At the ML-r2SCAN+rVV10 level, the Sb(01-12)/ML SnS2 contact shows a work of separation without relaxation of 0.34 J/m^2.

According to ML-r2SCAN+rVV10, the RhTe2/ML Bi2Se3 contact has a work of separation without relaxation of 0.30 J/m^2.

According to ML-r2SCAN+rVV10, the Pd(100)/ML SnSe contact has a work of separation without relaxation of 2.52 J/m^2.

At the ML-r2SCAN+rVV10 level, the Sb(0001)/ML Sb2Te3 contact shows a work of separation without relaxation of 0.32 J/m^2.

According to ML-r2SCAN+rVV10, monolayer PtSe2 on TiN(100) has a work of separation without relaxation of 1.02 J/m^2.

At the ML-r2SCAN+rVV10 level, the Cd(10-10)/ML GaSe contact shows a work of separation without relaxation of 0.30 J/m^2.

According to ML-r2SCAN+rVV10, monolayer TiS3 on NbS2 has a work of separation without relaxation of 0.31 J/m^2.

According to ML-r2SCAN+rVV10, the Mo(110)/ML SnS contact has a work of separation without relaxation of 3.93 J/m^2.

At the ML-r2SCAN+rVV10 level, the In(101)/ML WSi2N4 contact shows a work of separation without relaxation of 0.32 J/m^2.

At the ML-r2SCAN+rVV10 level, the Ti(0001)/ML SnS2 contact shows a work of separation without relaxation of 8.71 J/m^2.

At the ML-r2SCAN+rVV10 level, the WSi2(110)/ML ZrNCl contact shows a work of separation without relaxation of 0.38 J/m^2.

At the ML-r2SCAN+rVV10 level, the Au(100)/ML WSe2 contact shows a work of separation without relaxation of 0.70 J/m^2.